Estimated by a model fitted to DFT

At the estimated r2SCAN+rVV10 level, C2/m Pt3Si(10-1) on Pm-3m SrHg(110) shows a work of separation W_sep of 2.45 J m⁻².

At the estimated r2SCAN+rVV10 level, Pd(111) bonded to AlN(10−10) (remark: this method failed its lab check) shows a work of separation W_sep of 2.7 J m⁻².

At the estimated r2SCAN+rVV10 level, a CuInSe2(110)/YPtSb(110) stack shows a work of separation W_sep of 1.24 J m⁻².

At the estimated r2SCAN+rVV10 level, a Sr3P2O8(0001)/SnTe(111) stack shows a work of separation W_sep of 0.27 J m⁻².

According to estimated r2SCAN+rVV10, a Zr(0001)/NaHF2(01-12) stack (remark: this method failed a lab check: work of separation) has a work of separation W_sep of 0.78 J m⁻².

According to estimated r2SCAN+rVV10, a Mo3Ga(100)/Li(110) stack has a work of separation W_sep of 2.17 J m⁻².

At the estimated r2SCAN+rVV10 level, a Mo3Si(110)/Sr3SiO(100) stack (remark: this method failed a lab check: work of separation) shows a work of separation W_sep of 2.37 J m⁻².

According to estimated r2SCAN+rVV10, a Ti5Se4(110)/HoRh(100) stack has a work of separation W_sep of 2.38 J m⁻².

At the estimated r2SCAN+rVV10 level, Pb(001) bonded to VSi-terminated V3Si(001) (remark: this method has passed no lab check, and failed one on pairs that react) shows a work of separation W_sep of 2.01 J m⁻².

According to estimated r2SCAN+rVV10, a Ti2AlN(0001)/Zr2Ni(110) stack has a work of separation W_sep of 3.98 J m⁻².

At the estimated r2SCAN+rVV10 level, R-3m Sr3V2O8(0001) on P63mc InN(11-20) shows a work of separation W_sep of 0.87 J m⁻².

At the estimated r2SCAN+rVV10 level, Cd(0001) bonded to WO2(111) (remark: this method has passed no lab check, and failed one on pairs that react) shows a work of separation W_sep of 1.04 J m⁻².